Values estimated by a neural network for known or invented materials (not first-principles results).

With ML-r2SCAN+rVV10 with HSE06 band edges, we obtain for an YbIn(100) (Pm-3m) contact on K2PtCl4(001) (P4/mmm) (remark: this method failed a lab check) an Ec − EF at the interface of 0.44 eV.
With ML-r²SCAN, we obtain for Ba6Sr4V6O25 (P1) an estimated band gap Eg of 3.54 eV.